Machine-learning estimates, not calculations

crystal & method & remark & work of separation [J/m²] \\
\hline
fcc Rh(111) on cubic LaZn(110) & ML-r2SCAN+rVV10 & - & 3.9 \\
cubic ZnSe(110) on trigonal SrMg$_{2}$N$_{2}$(0001) & ML-r2SCAN+rVV10 & - & 0.6 \\
P63/mcm Hf5Si3(10-10) on I-42d ZnSiAs2(110) & ML-r2SCAN+rVV10 & this method failed a lab check: work of separation & 2.7 \\
Fm-3m CaF2(111) on P-3m1 Pr2O2S(0001) & ML-r2SCAN+rVV10 & - & 1.5 \\
I41/amd ZrSiO4(110) on Fm-3m KBr(100) & ML-r2SCAN+rVV10 & - & 0.3 \\
cubic RbBr(110) on orthorhombic LaYO$_{3}$(001) & ML-r2SCAN+rVV10 & - & 0.5 \\
Sc(0001)/C(110) (diamond type) & ML-r2SCAN+rVV10 & this method failed its lab check & 5.3 \\
V(110)/K2NiF4-type Sr$_{2}$TiO$_{4}$(001) & ML-r2SCAN+rVV10 & this method failed a lab check: a work of adhesion's change between two substrates & 1.6 \\
fluorite-type NiSi$_{2}$(111) on MAX-phase Ti$_{2}$AlN(0001) & ML-r2SCAN+rVV10 & - & 4.1 \\
hexagonal ScB$_{2}$(10-11) on cubic TiRu(110) & ML-r2SCAN+rVV10 & - & 4.5 \\
cubic ScAuSn(110) on orthorhombic La$_{2}$TiO$_{5}$(100) & ML-r2SCAN+rVV10 & - & 1.8 \\
Im-3m Ta(111) on Pm-3m NbRh3(111) & ML-r2SCAN+rVV10 & - & 4.7 \\